Nb26V4ZnGa5 (111) (#119) was studied in ML-r²SCAN, where its work function Φ equals 3.9 eV.